Output of a DFT surrogate for possibly hypothetical materials (not calculations):

ML-r2SCAN run on ZrMnBa2S6 (P2_1/c) finished: longitudinal wave velocity = 5.06 km/s
ML-r²SCAN+U run on GaMnLaBaO6 (P1) finished: longitudinal wave velocity = 6.41 km/s